Within ML-r²SCAN, a neutral vacancy on the As sublattice (VAs) in CdMgSi2As4 (I-4) (in the arsenic-rich limit) is found to have a defect formation energy of 2.88 eV. A neutral vacancy on the O sublattice (VO) in RaTi2O5 (Pnma) (in the oxygen-rich limit) was studied in ML-r²SCAN, where its defect formation energy equals 5.60 eV. A neutral vacancy on the Ag sublattice (VAg) in KAg2RhF6 (R-3) (in the silver-rich limit) was studied in ML-r²SCAN, where its defect formation energy equals 0.67 eV. Within ML-r2SCAN+rVV10, a neutral vacancy on the S sublattice (VS) in PdS2 (I-42d) (in the sulfur-rich limit) is found to have a defect formation energy of 1.46 eV.